Machine-learning estimates, not calculations

According to ML-predicted r2SCAN, interstitial tellurium diffusion in Y2O3 in Ia-3 (bixbyite, charge +6) has a rate-limiting migration barrier of 2.64 eV. At the ML-HSE06 level, the nearest-neighbour pair of Li substituting for Hf and a single Ni interstitial in monoclinic HfO2 in P21/c shows a binding energy with pair and constituents neutral of 5.9 eV. According to ML-estimated HSE06, a complex of Cl in place of one C atom and a Mn atom occupying a C site in 4H-SiC in P63mc (remark: shallow levels aren't counted) has a thermodynamic +1/0 level above the valence band of 2.44 eV. At the estimated HSE06 level, the Ni_i defect next to one Fe atom in an interstitial position in Ge-I (remark: shallow levels aren't counted) shows a transition level above valence band (+1/0) of 0.46 eV. According to surrogate HSE06, Re interstitial [+5] in Ga2O3 in C2/m (β-phase) has an activation energy for migration of 1.59 eV. According to ML-estimated HSE06, a single Na interstitial adjacent to Te occupying one As site in zinc-blende AlAs has a complex binding energy for total charge +2 of -0.38 eV. According to estimated HSE06, an extra Mn atom between lattice sites adjacent to the Si_i defect in silicon has an energy gain upon Mn_i(+1) + Si_i(0) → Mn_i–Si_i(+1) of 2.3 eV. At the ML-predicted HSE06 level, P substituting for O adjacent to the In-on-Zr substitution in HfZrO4 in Pc (an ordered alloy) shows a binding energy (Fermi level at the conduction band's bottom) of 0.14 eV. According to ML-predicted HSE06, Te on N's site next to interstitial F in wurtzite GaN in P63mc (remark: shallow levels aren't counted) has a +1/0 ionization level above the VBM of 0.82 eV. According to ML-estimated HSE06, an extra Ni atom between lattice sites immediately neighbouring Hf on the Al sublattice in rhombohedral perovskite LaAlO3 (remark: shallow levels aren't counted) has a +5/+4 charge-state transition energy above the VBM of 0.4 eV. According to ML-predicted r2SCAN, mobile interstitial Mn in the 0 charge state in ZnO (wurtzite) has an energy barrier for diffusion (excluding formation) of 0.51 eV. According to estimated r2SCAN, migration of interstitial Nb in ZnTe in F-43m (zinc-blende, charge 0) has a rate-limiting migration barrier of 1.34 eV. At the surrogate HSE06 level, O substituting for N next to one Re atom in place of a host Al atom in wurtzite AlN in P63mc shows a pair binding energy at total charge +4 of -2.19 eV. At the surrogate HSE06 level, a complex of Re substituting for B and an extra, interstitial Na atom in cubic BN shows a binding energy (Fermi level at the valence band's top) of -1.15 eV. At the ML-estimated HSE06 level, Hf on Al's site next to Sn on Al's site in theta-Al2O3 in C2/m shows a binding energy (positive if they attract) (between neutral defects) of 1.77 eV. According to ML-estimated HSE06, a nearest-neighbor pair of a S_O substitution and P at a Si site in quartz (SiO2) in P3221 has a fixed-charge binding energy for P_Si(+1) + S_O(0) → P_Si–S_O(+1) of 0.24 eV. At the estimated HSE06 level, a complex of one H atom in an interstitial position and the Li_Si substitutional defect at nearest-neighbour separation in β-Si3N4 in P63/m (remark: shallow levels aren't counted) shows a ε(-2/-4) − E_V of 5.58 eV. At the ML-predicted HSE06 level, Ta substituting for Si immediately neighbouring Na substituting for Zr in ZrSiO4 in I41/amd (remark: shallow levels aren't counted) shows a CBM-referenced depth of ε(0/-2) of 5.05 eV. According to surrogate HSE06, Nb replacing a Mg atom beside a Hf atom occupying a Mg site in rock-salt MgO has a binding energy (positive if they attract) (Hf_Mg(0) + Nb_Mg(0) + e⁻ → Hf_Mg–Nb_Mg(-1)) of 0.98 eV. At the ML-HSE06 level, W occupying one In site and interstitial Ni side by side in CuAu-I ordered InGaAs2 in P-4m2 (an ordered alloy) shows an energy lowering upon pairing, W_In(+2) + Ni_i(0) → W_In–Ni_i(+2) of 0.13 eV. According to surrogate HSE06, the nearest-neighbour configuration of Ca substituting for W and a vacant S site in bulk 2H-WS2 has a neutral-state association energy of 1.37 eV. According to estimated HSE06, a complex of Cl substituting for S and a Si atom occupying a Zn site in zinc-blende ZnS in F-43m has a fixed-charge binding energy for Cl_S(+1) + Si_Zn(+2) → Cl_S–Si_Zn(+3) of -1.24 eV. According to estimated HSE06, Mn on interstitial sites with charge +1 in Si2N2O in Cmc21 (orthorhombic) has a kinetic barrier to long-range diffusion of 0.33 eV. At the ML-HSE06 level, an extra K atom between lattice sites with one Si atom in place of a host As atom as its nearest neighbour in zinc-blende GaAs in F-43m shows an equilibrium binding energy at mid-gap of 0.39 eV.